# Properties predicted by machine learning for real and hypothetical materials

Compound & Functional & Remark & Predicted optical band gap (Tauc) [eV] \\
\hline
a-Na$_{0.58}$Ti$_{0.32}$La$_{0.1}$O$_{1.08}$ & ML-r²SCAN with HSE06's shift & a learned potential made the glass; this method failed a lab check & 4.63 \\
amorphous Ni89Ca11 oxynitride with 18% N & ML-r²SCAN with HSE06's shift & a learned potential made the glass; this method failed a lab check & 3.31 \\